Estimates, from a fitted model

Table. ML-estimated volume per atom [Å³].
K2RuO3 | 16.46
KZr2AgF11 | 15.50
TaRe2Si2 | 14.44
indium europium germanide In15Eu3Ge2 | 25.6
barium lanthanum copper sulfide Ba2LaCu2S5 | 23.6
YNbSe2O8 (space group Aem2) | 13.44
potassium neodymium iridium oxide KNd2IrO6 | 14.21
orthorhombic erbium vanadium fluoride ErVF4 (space group Pbam) | 13.36
VSnH2CO3 | 11.89
La2TeOF2 | 20.0
K3BaB5O10 | 13.95
In8S3N4 | 19.08
hexagonal KMn2Cu3Si12O30 (space group P6cc) | 13.56
AuS0.9Se0.1Cl7 | 27.3
Cs6Rb5Sn2Rh3F24 | 19.35
Dy3Sn3O10F | 12.58